Surrogate-model predictions for possibly hypothetical materials.

Formula; Theory; Remark; Energy of formation [eV per atom]
amorphous Ta35Ti29Zr27Ge9 oxide; ML-r²SCAN+rVV10; a learned potential made the glass; -3.15